Approximate values from a learned model for real and hypothetical materials (not calculations)

According to ML-r2SCAN meta-GGA, Sc7ZrB24O48 [P1] (remark: without LO-TO splitting) has an ω_max(Γ) of 1638 1/cm. At the ML-r2SCAN meta-GGA level, Na3Sb [Pmmn] (remark: without LO-TO splitting) shows an ω_max(Γ) of 187 1/cm. At the ML-r2SCAN meta-GGA level, Mo4PdAu3C2 [P-3m1] (remark: without LO-TO splitting) shows an ω_max(Γ) of 619 1/cm. At the ML-r2SCAN meta-GGA level, HfZr5C5 [C2/m] (remark: without LO-TO splitting) shows an ω_max(Γ) of 631 1/cm. At the ML-r2SCAN+U level, Mg2(SeO4)(OH)2 [C2/c] (remark: without LO-TO splitting) shows an ω_max(Γ) of 3775 1/cm. According to ML-r2SCAN+rVV10, MgHgSn2As4 [I-4] (remark: without LO-TO splitting) has an ω_max(Γ) of 293 1/cm. According to ML-r2SCAN+rVV10, Li3Sc2USe6 [C2/m] (remark: without LO-TO splitting) has an ω_max(Γ) of 301 1/cm. According to ML-r2SCAN+rVV10, In2GeSe2 [P3m1] (remark: without LO-TO splitting) has an ω_max(Γ) of 246 1/cm. At the ML-r2SCAN meta-GGA level, V8Sb [P42/mnm] (remark: without LO-TO splitting) shows an ω_max(Γ) of 332 1/cm. According to ML-r2SCAN+rVV10, Ce(SeO4)2·4H2O [Fddd] (remark: without LO-TO splitting) has an ω_max(Γ) of 3486 1/cm. According to ML-r2SCAN+U, YbBi2O4Cl [P4/mmm] (remark: without LO-TO splitting) has an ω_max(Γ) of 547 1/cm. According to ML-r2SCAN meta-GGA, CuSnS2 [R-3m] (remark: without LO-TO splitting) has an ω_max(Γ) of 263 1/cm. According to ML-r2SCAN+rVV10, Sr3ZnTe4 [P-43m] (remark: without LO-TO splitting) has an ω_max(Γ) of 161 1/cm. At the ML-r2SCAN+U level, Ba6FeIr2O12 [C2/m] (remark: without LO-TO splitting) shows an ω_max(Γ) of 692 1/cm. At the ML-r2SCAN+U level, Zn2Te3O8 [C2/c] (remark: without LO-TO splitting) shows an ω_max(Γ) of 773 1/cm. According to ML-r2SCAN+U, V5Zn3O13 [Cmc2_1] (remark: without LO-TO splitting) has an ω_max(Γ) of 854 1/cm. At the ML-r2SCANh level, HBO2 [P2_1] (remark: without LO-TO splitting) shows an ω_max(Γ) of 3167 1/cm. At the ML-r2SCAN+U level, YFeO3 [P-1] (remark: without LO-TO splitting) shows an ω_max(Γ) of 692 1/cm. At the ML-r2SCAN meta-GGA level, NiAs2O6 [R3] (remark: without LO-TO splitting) shows an ω_max(Γ) of 822 1/cm. According to ML-r2SCAN+U, K2Fe2O(AlO3)2 [C2/c] (remark: without LO-TO splitting) has an ω_max(Γ) of 928 1/cm. According to ML-r2SCAN+rVV10, C10H8MnN6O4S2 [P-1] (remark: without LO-TO splitting) has an ω_max(Γ) of 3270 1/cm. At the ML-r2SCAN meta-GGA level, LaYS2F2 [P4mm] (remark: without LO-TO splitting) shows an ω_max(Γ) of 354 1/cm. At the ML-r2SCAN meta-GGA level, Sr2GaS4 [Fd-3m] (remark: without LO-TO splitting) shows an ω_max(Γ) of 344 1/cm. At the ML-r2SCAN meta-GGA level, Ca2Ga2SeS4 [R3] (remark: without LO-TO splitting) shows an ω_max(Γ) of 397 1/cm. According to ML-r2SCAN meta-GGA, TlLa5S8 [I-4] (remark: without LO-TO splitting) has an ω_max(Γ) of 270 1/cm. At the ML-r2SCAN meta-GGA level, Ta2Tl3SbPd3O18 [P312] (remark: without LO-TO splitting) shows an ω_max(Γ) of 760 1/cm. At the ML-r2SCAN+U level, CoTaRe2O5 [P-3m1] (remark: without LO-TO splitting) shows an ω_max(Γ) of 747 1/cm. According to ML-r2SCAN+rVV10, Ag(O2)F [Cmcm] (remark: without LO-TO splitting) has an ω_max(Γ) of 1579 1/cm. At the ML-r2SCAN meta-GGA level, LuWO4Br [P-1] (remark: without LO-TO splitting) shows an ω_max(Γ) of 1001 1/cm. At the ML-r2SCAN meta-GGA level, NdCrSi3Ge2Te2 [P2_1/c] (remark: without LO-TO splitting) shows an ω_max(Γ) of 406 1/cm. According to ML-r2SCAN meta-GGA, Cs2KF3(CN)6 [P63/mmc] (remark: without LO-TO splitting) has an ω_max(Γ) of 2118 1/cm. At the ML-r2SCANh level, SrGa2GeS6 [P1] (remark: without LO-TO splitting) shows an ω_max(Γ) of 423 1/cm.